trigonal GeO2(10-10)/cubic Rb2S(110), fit 3 | ML-r2SCAN+rVV10 (remark: this method failed a lab check) | ideal work of separation 1.41 J m⁻²
LaAs2P (P-31m) | ML-r2SCAN | bulk modulus B 60 GPa
Nb4TiV2N5 (C2/m), point defect Vac_N[0], N-rich regime | ML-r2SCAN | defect formation energy 2.42 eV
tetragonal ZnSiAs2(110)/cubic NdB6(111) | ML-r2SCAN+rVV10 (remark: this method failed a lab check) | ideal work of separation 1.03 J m⁻²